Estimated by a model fitted to DFT

Q: What does surrogate HSE06 give for interstitial Fe next to interstitial H in Si2N2O (Cmc21)?
A: The binding energy for Fe_i(+1) + H_i(+1) → Fe_i–H_i(+2) is -0.68 eV.

Q: What does surrogate HSE06 give for the P_Zn-Cu_i complex in wurtzite ZnO (remark: shallow levels aren't counted)?
A: The transition level above valence band (+2/+1) is 2.4 eV.

Task: estimate the ML-HSE06 result for the nearest-neighbour configuration of Si at a site normally held by Hf and a single As atom replacing Hf in HfZrO4 (Pc) (an ordered alloy).
Answer: binding energy (positive if they attract) (As_Hf(-3) + Si_Hf(0) → As_Hf–Si_Hf(-3)) 0.7 eV

Q: What does estimated HSE06 give for the Cu_Ga-Ta_Ga complex in β-Ga2O3 (remark: shallow levels aren't counted)?
A: The position of the +1/0 level above the VBM is 2.01 eV.